CrGe$_{53}$ in F$\bar{4}$3m | ML-r2SCAN meta-GGA | refractive index 4.3
NH4MgBr3 in P63 | ML-r²SCAN, of the electrons alone, at long wavelengths | refractive index 1.7
RaSrSc4O8 in Pmc21 | ML-PBE0, of the electrons alone, at long wavelengths | refractive index 2.0
Ca$_{4}$GeO$_{2}$S$_{5}$Zn in C2/m | ML-HSE06 hybrid DFT | refractive index 2.2